Properties predicted by machine learning for real and hypothetical materials (not simulated directly)

When SrZn₁₀SO₁₀ [P2₁, #4] is calculated with ML-r2SCAN, without spin-orbit coupling, over all directions, the CBM effective mass is 0.253 m₀.
We ran ML-r²SCAN on LaHf₃ [Pm3̄m, #221] and found that its ΔHf is 0.23 eV/atom.
We ran ML-r2SCAN with HSE06 band edges on a S interstitial in ordered Mg₀.₂₅Zn₀.₇₅S [P4̄3m, #215] (remark: further charges may be stable) and found that its (+/0) level relative to the valence band maximum is 0.57 eV.
When the Ba₀.₅Pb₀.₅SnO₃/KNbO₃ heterojunction on SrSnO₃(001) is calculated with an ML model of a dielectric-dependent hybrid+SOC (remark: this method failed a lab check), the ΔEv (Ba₀.₅Pb₀.₅SnO₃ relative to KNbO₃) is -0.08 eV.
When Nb₄O₅N₃ [Cm, #8] is calculated with ML-r²SCAN, the ΔHf is -2.15 eV/atom.
We ran ML-r2SCAN+rVV10 on cubic Fe(110) deposited on hexagonal Ru(0001), coincidence cell 2 (remark: this method failed a lab check) and found that its work of interfacial separation is 5.65 J m-2.
When amorphous Si36Al26Ta22Mg16 oxide is calculated with an ML model of a learned potential, the density is 3.85 g/cm3.
We ran ML-GGA-PBEsol on the (001) surface of Ta4WPd4 [I4/m] and found that its specific surface energy is 2.29 J m-2.
We ran ML-r2SCAN+rVV10 on amorphous Zr₁₄Hf₁₂.₂Zn₁₀.₇O₆₃.₁ (remark: a learned potential made the glass) and found that its density is 7.02 g/cm3.
When La4FeO8 [Cmmm] is calculated with ML-r2SCAN+U (remark: without LO-TO splitting), the maximum zone-center phonon frequency (no LO-TO splitting) is 670 1/cm.
When amorphous Zr92Si8 oxide is calculated with ML-r2SCAN with HSE06's shift (remark: a learned potential made the glass; this method failed a lab check), the estimated E_Tauc is 5.12 eV.
When Cs₄ZnBeSn₂S₈ [P4₂/nnm, #134] is calculated with ML-r2SCAN+rVV10, the direction-averaged phonon thermal conductivity of the isotopically pure crystal at 300 K from the Boltzmann transport equation with r2SCAN is 1.08 W/(m·K).
When LuNi2Pt3 [P6/mmm] is calculated with ML-r²SCAN, the G-modulus is 90 GPa.
When tetragonal CdGeAs₂(100) deposited on tetragonal AlInP₂(100) [zincblende (110)] is calculated with ML-r2SCAN+rVV10 with HSE06 band edges, the ΔEv (CdGeAs₂ relative to AlInP₂) is 0.77 eV.
We ran ML-r²SCAN on the (101) surface of ScSnAsO6 [P42nm] (from the bulk band edges) and found that its VBM depth below vacuum is 7.35 eV.
We ran ML-r²SCAN on La2Pd3NiSn4 [P-4m2] and found that its ΔHf is -0.77 eV/atom.